Fm-3m Cu(100) on P63/m Si3N4(10-10) / ML-r2SCAN+rVV10 with HSE06 band edges (remark: this method failed a lab check) / barrier height ΦBn 3.94 eV
GeO(001) (P4/nmm) with a LaRu2(100) (Fd-3m) overlayer / ML-r2SCAN+rVV10 with HSE06 band edges (remark: this method failed a lab check) / barrier height ΦBn 0.26 eV
NaMgF3(010) (Pnma) with a VTc(110) (Pm-3m) overlayer / ML-r2SCAN+rVV10 with HSE06 band edges (remark: this method failed a lab check) / barrier height ΦBn 3.04 eV
CuI(111)A (F-43m) with a Ta4AlC3(0001) (P6_3/mmc) overlayer / ML-r2SCAN+rVV10 with HSE06 band edges (remark: this method failed a lab check) / barrier height ΦBn 1.32 eV
Zn2SiO4(12-3-1) (R-3) with a NbSb2(10-1) (C2/m) overlayer, lattice match 2 / ML-r2SCAN+rVV10 with HSE06 band edges (remark: this method failed a lab check) / barrier height ΦBn 1.70 eV
InVO4(001) (Cmcm) with a MoC(10-10) (P-6m2) overlayer / ML-r2SCAN+rVV10 with HSE06 band edges (remark: this method failed a lab check) / barrier height ΦBn 1.50 eV
Pnma Cr3C2(101) on F-43m AlSb(110) / ML-r2SCAN+rVV10 with HSE06 band edges (remark: this method failed a lab check) / barrier height ΦBn 0.85 eV
Cu2CdSiS4(010) (Pmn2_1) with a La2BiO2(103) (I4/mmm) overlayer / ML-r2SCAN+rVV10 with HSE06 band edges (remark: this method failed a lab check) / barrier height ΦBn 0.61 eV
ZnAl2O4(110) (Fd-3m) with a MnSb(10-10) (P6_3/mmc) overlayer / ML-r2SCAN+rVV10 with HSE06 band edges (remark: this method failed a lab check) / barrier height ΦBn 2.29 eV
ZnSe2(100) (Pa-3) with an Al(110) (Fm-3m) overlayer, lattice match 2 / ML-r2SCAN+rVV10 with HSE06 band edges (remark: this method failed a lab check) / barrier height ΦBn 1.31 eV
BaHfN2(001) (P4/nmm) with an AuSn(10-10) (P6_3/mmc) overlayer, lattice match 2 / ML-r2SCAN+rVV10 with HSE06 band edges (remark: this method failed a lab check) / barrier height ΦBn 1.09 eV
K2PtS2(001) (Immm) with a ScB12(100) (Fm-3m) overlayer / ML-r2SCAN+rVV10 with HSE06 band edges (remark: this method failed a lab check) / barrier height ΦBn 1.10 eV
Imm2 Cu2SnTe3(010) on 4H SiC(11-20), fit 2 / ML-r2SCAN+rVV10 with HSE06 band edges (remark: this method failed a lab check) / barrier height ΦBn 1.47 eV
MoS2(0001) (P6_3/mmc) with a Co2FeAl(111) (Fm-3m) overlayer / ML-r2SCAN+rVV10 with HSE06 band edges (remark: this method failed a lab check) / barrier height ΦBn 0.59 eV
Bi2S3(100) (Pnma) with a TiGe2(010) (Fddd) overlayer / ML-r2SCAN+rVV10 with HSE06 band edges (remark: this method failed a lab check) / barrier height ΦBn -0.09 eV
RbLaS2(0001) (R-3m) with a PtAl(100) (P2_13) overlayer / ML-r2SCAN+rVV10 with HSE06 band edges (remark: this method failed a lab check) / barrier height ΦBn 3.02 eV
Fm-3m Rh(100) on C2/c ZnSiO3(010) / ML-r2SCAN+rVV10 with HSE06 band edges (remark: this method failed a lab check) / barrier height ΦBn 2.12 eV
KBrO3(11-20) (R3m) with an ErSb(100) (Fm-3m) overlayer / ML-r2SCAN+rVV10 with HSE06 band edges (remark: this method failed a lab check; 4f levels left out) / barrier height ΦBn 0.78 eV
Pm-3m PdCu3(100) on R3m InSe(0001) / ML-r2SCAN+rVV10 with HSE06 band edges (remark: this method failed a lab check) / barrier height ΦBn 0.02 eV
ZrS3(001) (P2_1/m) with a Rh(110) (Fm-3m) overlayer / ML-r2SCAN+rVV10 with HSE06 band edges (remark: this method failed a lab check) / barrier height ΦBn 0.30 eV
Ba2HfS4(001) (I4/mmm) with a Cr2AlC(0001) (P6_3/mmc) overlayer / ML-r2SCAN+rVV10 with HSE06 band edges (remark: this method failed a lab check) / barrier height ΦBn -0.93 eV
CrN(100) (Fm-3m) with a CoSi2(110) (Fm-3m) overlayer / ML-r2SCAN+rVV10 with HSE06 band edges (remark: this method failed a lab check) / barrier height ΦBn 0.54 eV
InSe(0001) (P6_3/mmc) with a Ta3B2(100) (P4/mbm) overlayer / ML-r2SCAN+rVV10 with HSE06 band edges (remark: this method failed a lab check) / barrier height ΦBn 0.65 eV
Fm-3m Al(100) on Fm-3m PbPo(100) / ML-r2SCAN+rVV10 with HSE06 band edges (remark: this method failed a lab check) / barrier height ΦBn -0.27 eV
SrTa2O6(101) (Pnma) with a TiRu(110) (Pm-3m) overlayer / ML-r2SCAN+rVV10 with HSE06 band edges (remark: this method failed a lab check) / barrier height ΦBn 0.55 eV
CaMg2Sb2(0001) (P-3m1) with a NbRh3(111) (Pm-3m) overlayer / ML-r2SCAN+rVV10 with HSE06 band edges (remark: this method failed a lab check) / barrier height ΦBn 0.35 eV
Bi2GeTe4(0001) (R-3m) with a RuB2(110) (Pmmn) overlayer / ML-r2SCAN+rVV10 with HSE06 band edges (remark: this method failed a lab check) / barrier height ΦBn -0.39 eV
ZnS(110) (F-43m) with a Fe(100) (Im-3m) overlayer / ML-r2SCAN+rVV10 with HSE06 band edges (remark: this method failed a lab check) / barrier height ΦBn 1.20 eV
SnF4(001) (I4/mmm) with a Ni3Sn4(20-1) (C2/m) overlayer / ML-r2SCAN+rVV10 with HSE06 band edges (remark: this method failed a lab check) / barrier height ΦBn 0.08 eV
Ag2TeO4(001) (Fddd) with a Ti2GaN(0001) (P6_3/mmc) overlayer / ML-r2SCAN+rVV10 with HSE06 band edges (remark: this method failed a lab check) / barrier height ΦBn -0.11 eV
Y2SiO5(10-1) (C2/c) with a Cu3Ge(001) (Pmmn) overlayer / ML-r2SCAN+rVV10 with HSE06 band edges (remark: this method failed a lab check) / barrier height ΦBn 2.56 eV
Y2O3(110) (Ia-3) with a Ni5Ge3(100) (C2) overlayer / ML-r2SCAN+rVV10 with HSE06 band edges (remark: this method failed a lab check) / barrier height ΦBn 2.28 eV